# Estimates from a network trained on simulations for known or invented materials

## ZnGa2Sn9 (space group P-62m)
ML-r²SCAN results
density of states at the Fermi level: 0.468 per eV per atom

## LiMnRh4Al6 (space group P-3m1)
ML-r²SCAN results
density of states at the Fermi level: 0.279 per eV per atom

## Au2Ga3Ag (space group P-4m2)
ML-r²SCAN results
density of states at the Fermi level: 0.324 per eV per atom

## Sr3Al4Ga2CuIr (space group Pmmn)
ML-r²SCAN results
density of states at the Fermi level: 0.387 per eV per atom

## ordered Cs0.75Rb0.25Ag2F6 (space group I422)
ML-r²SCAN results
density of states at the Fermi level: 0.341 per eV per atom

## Ca5Pd2In (space group I4/mcm)
ML-r²SCAN results
density of states at the Fermi level: 0.356 per eV per atom

## ErAgP (space group Pnma)
ML-r²SCAN results
density of states at the Fermi level: 0.343 per eV per atom

## Ba8Sn3Ru3W2N8 (space group P4/mmm)
ML-r2SCAN+rVV10 results
density of states at the Fermi level: 0.327 per eV per atom

## Mo2Ru5SiGe2 (space group P4/mbm)
ML-r²SCAN results
density of states at the Fermi level: 0.478 per eV per atom

## Zr3RhCoPd3 (space group P-6)
ML-r²SCAN results
density of states at the Fermi level: 0.498 per eV per atom

## Ir3Rh4As4 (space group Pm)
ML-r²SCAN results
density of states at the Fermi level: 0.514 per eV per atom

## Ag3RhCl2F6 (space group C2/m)
ML-r²SCAN results
density of states at the Fermi level: 0.364 per eV per atom

## Ca5Au5Al2 (space group C2/m)
ML-r²SCAN results
density of states at the Fermi level: 0.517 per eV per atom

## In4GeAs2Te (space group P6/mmm)
ML-r2SCAN+rVV10 results
density of states at the Fermi level: 0.152 per eV per atom

## Ir2TaZn (space group P4/mmm)
ML-r²SCAN results
density of states at the Fermi level: 0.491 per eV per atom

## LuNb7Co8Ge9 (space group Pmn21)
ML-r²SCAN results
density of states at the Fermi level: 0.325 per eV per atom